a-Ge–Te–Se (50 at.% Ge, 9 at.% Te and 41 at.% Se) by an ML model of a learned potential -> mass density 4.78 g/cm^3
a-Ge–Si–Se–S (45 at.% Ge, 10 at.% Si, 32 at.% Se and 13 at.% S) by an ML model of a learned potential -> mass density 4.04 g/cm^3
a-Ge–Si–Sb–Se–S (34 at.% Ge, 12 at.% Si, 4 at.% Sb, 35 at.% Se and 15 at.% S) by an ML model of a learned potential -> mass density 3.91 g/cm^3
a-Ga–Si–Se (8 at.% Ga, 24 at.% Si and 68 at.% Se) by an ML model of a learned potential -> mass density 3.39 g/cm^3
a-Si-Al-O-N (cation ratio Si:Al = 93:7, N/(N+O) = 0.06) by an ML model of a learned potential -> mass density 2.28 g/cm^3
a-Sr₀.₄₇Al₀.₃Si₀.₁₉Y₀.₀₄Ox by an ML model of a learned potential -> mass density 3.71 g/cm^3
a-La₀.₄₈Si₀.₂₆Mg₀.₁₉Sc₀.₀₇Ox by an ML model of a learned potential -> mass density 4.84 g/cm^3
a-Si-Sc-Ti-O-N (cation ratio Si:Sc:Ti = 73:23:4, N/(N+O) = 0.38) by an ML model of a learned potential -> mass density 2.90 g/cm^3
a-Ge–Si–Sb (27 at.% Ge, 67 at.% Si and 6 at.% Sb) by an ML model of a learned potential -> mass density 4.18 g/cm^3
amorphous As19Ge18Sb11Te46Se6 by an ML model of a learned potential -> mass density 5.31 g/cm^3
amorphous arsenic-sulfur (25 at.% As and 75 at.% S) by an ML model of a learned potential -> mass density 2.58 g/cm^3
a-Al₀.₆₂Y₀.₂₁Si₀.₀₉Ti₀.₀₈Ox by an ML model of a learned potential -> mass density 3.48 g/cm^3
a-Ge–As–Te–Se (10 at.% Ge, 16 at.% As, 18 at.% Te and 56 at.% Se) by an ML model of a learned potential -> mass density 4.44 g/cm^3
amorphous Ge27As39S34 by an ML model of a learned potential -> mass density 3.79 g/cm^3
a-Ga–Te (27 at.% Ga and 73 at.% Te) by an ML model of a learned potential -> mass density 5.34 g/cm^3
amorphous Si57Ta24Sc19 oxynitride with 12% N by an ML model of a learned potential -> mass density 3.94 g/cm^3
a-Sc₀.₄₂Si₀.₄Ta₀.₁₈Ox by an ML model of a learned potential -> mass density 3.94 g/cm^3
amorphous Ge81Mg19 oxide by an ML model of a learned potential -> mass density 3.35 g/cm^3
a-Sn₀.₅₅Ta₀.₃₄Si₀.₁₁Ox by an ML model of a learned potential -> mass density 5.16 g/cm^3
a-Si-Sr-Al-Ti-O-N (cation ratio Si:Sr:Al:Ti = 38:29:30:3, N/(N+O) = 0.34) by an ML model of a learned potential -> mass density 3.39 g/cm^3
a-Ge–Te–S (20 at.% Ge, 58 at.% Te and 22 at.% S) by an ML model of a learned potential -> mass density 4.70 g/cm^3
a-Sr₀.₅₄Si₀.₃₁Sc₀.₁₅Ox by an ML model of a learned potential -> mass density 3.85 g/cm^3
amorphous As62Al38 oxynitride with 17% N by an ML model of a learned potential -> mass density 3.65 g/cm^3
a-Ge-Ti-O-N (cation ratio Ge:Ti = 96:4, N/(N+O) = 0.36) by an ML model of a learned potential -> mass density 3.85 g/cm^3
a-Ta₀.₅₃Si₀.₃₂La₀.₁₅Ox by an ML model of a learned potential -> mass density 5.55 g/cm^3
a-Sc₀.₄₇Ta₀.₄₁Si₀.₁₂Ox by an ML model of a learned potential -> mass density 5.37 g/cm^3
amorphous Al39La37As24 oxide by an ML model of a learned potential -> mass density 4.58 g/cm^3
a-Al₀.₄₅Ta₀.₃₃Si₀.₂₂Ox by an ML model of a learned potential -> mass density 4.36 g/cm^3
a-Ga–Ge–Se (15 at.% Ga, 29 at.% Ge and 56 at.% Se) by an ML model of a learned potential -> mass density 4.64 g/cm^3
a-Ge–As–Se–S (36 at.% Ge, 24 at.% As, 11 at.% Se and 29 at.% S) by an ML model of a learned potential -> mass density 3.97 g/cm^3
amorphous antimony-tellurium (10 at.% Sb and 90 at.% Te) by an ML model of a learned potential -> mass density 6.02 g/cm^3
a-Al₀.₆₅Sr₀.₁₉Ge₀.₁Y₀.₀₆Ox by an ML model of a learned potential -> mass density 3.46 g/cm^3